Estimates, from a fitted model

For each compound: ML-estimated polycrystalline Young's modulus [gigapascals]; ML-estimated bulk modulus [GPa]; ML-estimated linear thermal expansivity [10⁻⁶ K⁻¹]
Ba₀.₄₂Ni₄Sn₂.₅₅Sb₉.₄₅: 105, 78, 13.5
Pt₂.₈Co₃.₂: 247, 230, 13.7
Ti₀.₉₄V₀.₀₆: 105, 104, 9.4
Ti₀.₆Ta₀.₄C (No. 225): 518, 278, 7.5
V₆Ni₁₆Si₇: 237, 199, 11.2
Ba₀.₉₂Sn₄.₀₈Ni₄Sb₇.₉₂ (No. 204): 110, 80, 13.4
B₄Ga: 281, 162, 8.0
Pr₆Gd₃SbO₁₂: 130, 115, 11.2